Estimates for ideal, clean interfaces

Ag3Sn(100) [Pmmn] on BiTaO4(100) [Pnna]
functional: ML-estimated r2SCAN+rVV10
remark: this method failed a lab check: work of separation
separation work: 1 J m-2

Sc3InN(111) [Pm-3m] on Y2C(0001) [R-3m]
functional: ML-estimated r2SCAN+rVV10
separation work: 2.8 J m-2

I4/mmm Pt2Si(112) on Cmcm ScSi(111)
functional: ML-estimated r2SCAN+rVV10
separation work: 2.8 J m-2

P-3m1 Hf2N2S(0001) on Fm-3m PbSe(100)
functional: ML-estimated r2SCAN+rVV10
separation work: 0.7 J m-2

Ti2GaC(0001) [P6_3/mmc] on NbSb2(001) [C2/m]
functional: ML-estimated r2SCAN+rVV10
separation work: 3.8 J m-2

Immm V3B4(001) on P4/nmm SmSF(001)
functional: ML-estimated r2SCAN+rVV10
remark: this method failed a lab check: work of separation
separation work: 2.1 J m-2

Cr(100) [Im-3m] on MoGe2(101) [Pnma]
functional: ML-estimated r2SCAN+rVV10
separation work: 3.2 J m-2

P6222 NbGe2(10-11) on Im-3m Li(100)
functional: ML-estimated r2SCAN+rVV10
separation work: 2.2 J m-2

MnPt(001) [P4/mmm] on W(111) [Im-3m]
functional: ML-estimated r2SCAN+rVV10
separation work: 4.9 J m-2

Im-3m Cr(110) on R-3m KYS2(0001)
functional: ML-estimated r2SCAN+rVV10
remark: this method failed a lab check: work of separation
separation work: 0.3 J m-2

Cu3Au(110) [Pm-3m] on LaRu2(100) [Fd-3m]
functional: ML-estimated r2SCAN+rVV10
separation work: 3.1 J m-2

Ru5Si3(100) [Pbam] on ThN(111) [Fm-3m]
functional: ML-estimated r2SCAN+rVV10
separation work: 4.5 J m-2